formula	method	remark	zero-frequency dielectric constant
non-crystalline Al2O3–B2O3 (82 mol% Al2O3, 18 mol% B2O3)	ML-r2SCAN	a learned potential made the glass	7.6
non-crystalline Si0.79Ca0.15Al0.06O1.05N0.52	ML-r2SCAN	a learned potential made the glass	7.13
non-crystalline HfO2–Al2O3 (91.9 mol% HfO2, 8.1 mol% Al2O3)	ML-r2SCAN	a learned potential made the glass	17.8
non-crystalline (Ta2O5)0.705(La2O3)0.2(CaO)0.095	ML-r2SCAN	a learned potential made the glass	19.3
non-crystalline (HfO2)0.605(WO3)0.173(Ga2O3)0.081(ZnO)0.141	ML-r2SCAN	a learned potential made the glass	16.0
non-crystalline (SiO2)0.732(B2O3)0.11(Al2O3)0.11(TiO2)0.049	ML-r2SCAN	a learned potential made the glass	4.40
non-crystalline SiO2–TeO2 (81 mol% SiO2, 19 mol% TeO2)	ML-r2SCAN	a learned potential made the glass	5.36
non-crystalline Ta0.77Sr0.13Zr0.1O1.78N0.31	ML-r2SCAN	a learned potential made the glass	20.4
Ta0.62La0.22Si0.16O2.2 glass	ML-r2SCAN	a learned potential made the glass	16.5
non-crystalline (ZrO2)0.623(Al2O3)0.245(Ga2O3)0.079(TiO2)0.053	ML-r2SCAN	a learned potential made the glass	16.6
amorphous Si68Ca26Zr6 oxide	ML-r2SCAN	a learned potential made the glass	6.89
non-crystalline Sb16Se52S32 (at.%)	ML-r2SCAN	a learned potential made the glass	11.9